Compound  Symmetry  System  Method  Formation energy of a close antisite pair [eV]
Al1 B1 Ni3 Y1  P6/mmm, no. 191  B/Al site exchange, charge: 0  ML-r2SCAN meta-GGA  2.30
lanthanum orthoferrite  P6₃cm, no. 185  Fe/La site exchange, charge: 0  ML-r2SCAN meta-GGA  3.01
YZnGe2  Immm  Ge and Zn on each other's sites, charge: 0  ML-r2SCAN meta-GGA  0.58
Co4 In6 Mg1  I4̄2m, no. 121  Mg/Co site exchange, charge: 0  ML-r2SCAN meta-GGA  0.85